| crystal | functional | remark | formation energy [eV/atom] |
|---|---|---|---|
| a-(TiO2)0.601(Lu2O3)0.123(Al2O3)0.104(ZrO2)0.172 | ML-r2SCAN+rVV10 | a learned potential made the glass | -3.46 |
| a-As15Sb14Se71 (at.%) | ML-r2SCAN+rVV10 | a learned potential made the glass | -0.04 |
| amorphous Zr62Si25Sr13 oxide | ML-r2SCAN+rVV10 | a learned potential made the glass | -3.46 |
| a-(Al2O3)0.708(La2O3)0.179(SrO)0.113 | ML-r2SCAN+rVV10 | a learned potential made the glass | -3.35 |
| a-Si25Sb25S50 (at.%) | ML-r2SCAN+rVV10 | a learned potential made the glass | -0.42 |
| a-C82H18 (density 2.206 g/cm³) | ML-r2SCAN+rVV10 | a learned potential made the glass | 0.41 |
| amorphous Mg54Mo46 oxide | ML-r2SCAN+rVV10 | a learned potential made the glass | -2.60 |
| amorphous Ti61Na36B3 oxynitride with 27% N | ML-r2SCAN+rVV10 | a learned potential made the glass | -2.55 |
| amorphous Ge33Si14Se48Te5 | ML-r2SCAN+rVV10 | a learned potential made the glass | -0.18 |
| amorphous B36Si35Ta29 oxide | ML-r2SCAN+rVV10 | a learned potential made the glass | -2.82 |
| a-(HfO2)0.463(Ta2O5)0.22(SrO)0.195(ZrO2)0.122 | ML-r2SCAN+rVV10 | a learned potential made the glass | -3.43 |
| 72.4La2O3-27.6TiO2 glass (mol%) | ML-r2SCAN+rVV10 | a learned potential made the glass | -3.67 |